Surrogate-model predictions

P63/mmc Ti(0001) on P63/mmc Ru(0001) / ML-predicted r2SCAN+rVV10 / work of separation: 5.8 J/m²
AlB2-type ThNi2(0001)/tetragonal CuAl2(110) interface / ML-predicted r2SCAN+rVV10 / work of separation: 4.2 J/m²